Learned estimates of DFT results (not calculations):

Crystal & Space group & Method & Remark & Estimated direct band gap [eV] \\
\hline
Pb$_{2}$ErPO$_{6}$ & C2/m & ML-HSE06 & 4f levels left out & 4.02 \\
Ba3HfSe5 & P4/mbm & ML-r²SCAN & - & 1.47 \\
KIrNaO$_{5}$ & C2/c & ML-r2SCAN+U & - & 0.39 \\
Sr$_{3}$Ge$_{6}$O$_{9}$N$_{4}$ & P3 & ML-HSE06 & - & 4.67 \\
Ti3SbO7N & Cm & ML-r²SCAN & - & 2.19 \\
GaSi$_{3}$N$_{5}$ & C2/m & ML-r²SCAN & - & 3.39 \\
Mg3ScN3 & P1 & ML-r²SCAN & - & 1.93 \\
ZnGa$_{2}$SnN$_{4}$ & Pmn2$_{1}$ & ML-r²SCAN & - & 1.20 \\
CuSbSe2 & P63mc & ML-r²SCAN & - & 0.53 \\
Ba$_{3}$WO$_{6}$ & C2/m & ML-HSE06 & - & 4.29 \\
KAl(SeO$_{4}$)$_{2}$ & P-3 & ML-HSE06 & - & 6.00 \\
La(CsH$_{4}$)$_{3}$ & Fm-3c & ML-r²SCAN & - & 3.08 \\
InBTe3O12 & C2/c & ML-r²SCAN & - & 2.12 \\
Ag$_{2}$CdTeBr$_{2}$ & Cmc2$_{1}$ & ML-r2SCAN+rVV10 & - & 1.43 \\
Ba$_{3}$Zn$_{5}$Sc$_{2}$O$_{11}$ & F-43m & ML-r²SCAN & - & 3.00 \\
Li$_{2}$OsSiO$_{2}$N$_{2}$ & Pmn2$_{1}$ & ML-HSE06 & - & 2.17 \\
Fe$_{5}$NbMo$_{2}$O$_{16}$ & P2/c & ML-HSE06 & - & 3.07 \\
Cu$_{2}$Mg$_{10}$Zn$_{13}$Te$_{24}$ & Pm & ML-r²SCAN & - & 1.65 \\
In2SSe & P-6m2 & ML-HSEsol & - & 1.25 \\
Ag5(VO4)Te & P4/nmm & ML-HSE06 & - & 1.46 \\
In3SI7 & P3m1 & ML-HSE06 & - & 2.23 \\
Ba$_{6}$SbAs$_{2}$P & P2$_{1}$/c & ML-r2SCAN+rVV10 & - & 1.07 \\
Fr$_{4}$Cs$_{2}$K$_{2}$RbRu$_{3}$F$_{18}$ & Pmna & ML-r²SCAN & - & 0.36 \\
ThP$_{4}$O$_{12}$ & I4$_{1}$/acd & ML-HSE06 & - & 7.38 \\